Estimates from a network trained on simulations for real and hypothetical materials (not first-principles results):

With ML-r²SCAN+rVV10 with HSE06 band edges, we obtain for monolayer MoSSe (Se side down) on VS2 (remark: this method failed a lab check) a Schottky barrier to the conduction band of 1.66 eV.
Calculations on the (110) surface of Mn3(SbO4)2 (space group P4332) with ML-DFT (r2SCAN) yield a surface energy γ of 0.84 J/m².
Calculations on a-SiO2/(Na,Po)Ox/a-HfO2 (Na:Po = 50:50 in the interlayer) with ML-DFT (r2SCAN) (remark: a learned potential made the glass; this method failed a lab check; the HfO2 is largely crystalline) yield a Vth change of -1.265 V.
Calculations on Tm6Lu2Zr3TiO20 (space group P-1) with ML-DFT (r2SCAN) yield a r2SCAN high-frequency relative permittivity of 4.40.
Calculations on copper chromium hafnium sulfide (Cu2Cr3HfS8) (space group R-3m, No. 166) with ML-DFT (r2SCAN) (remark: without LO-TO splitting) yield a top zone-centre optical mode of 386 1/cm.
With ML-r²SCAN+rVV10, we obtain for Rh(001) in contact with Mg-terminated cubic perovskite-structured KMgF3(001) (remark: this method failed a lab check) an ideal work of separation of 0.66 J/m².
Calculations on amorphous SiO2/HfO2 with an oxide layer of 75% Al and 25% Ra with ML-DFT (r2SCAN) (remark: a learned potential made the glass; this method failed a lab check; the HfO2 is largely crystalline) yield a Vth change of -0.332 V.
With ML-r²SCAN+rVV10, we obtain for rock-salt NbN(100)/Ca2Ge(100) (remark: this method failed a lab check) an ideal work of separation of 1.01 J/m².
Calculations on the (210) surface plane of Cr-Tc compound Cr4Tc (space group I4/m, No. 87) with ML-DFT (r2SCAN) yield a surface energy γ of 2.77 J/m².
Calculations on amorphous Zn55Ga35Si6In4 oxide with ML-DFT (r2SCAN) (remark: a learned potential made the glass) yield a static relative permittivity of 11.7.
Calculations on MnTi2SbO8 (space group Cmmm) with ML-r²SCAN+U yield an E_f of -2.59 eV/atom.
With ML-GW (G₀W₀@HSE06), we obtain for Na3PS4 (space group P-43m, No. 215) an estimated energy gap of 5.01 eV.
With ML-DFT (r2SCAN), we obtain for nickel iridium oxide (Ni2Ir3O8) (space group R-3m, No. 166) an E_f of -0.87 eV/atom.
With ML-r²SCAN+rVV10, we obtain for Sr2OBrCl (space group C2/m) a modulus of rigidity of 12.9 GPa.
With ML-hybrid DFT (HSE06), we obtain for ClRhS (space group P3m1, No. 156) an estimated energy gap of 2.35 eV.
Calculations on CdTeO4 (space group P2/c) with ML-HSEsol yield a static dielectric constant κ of 10.8.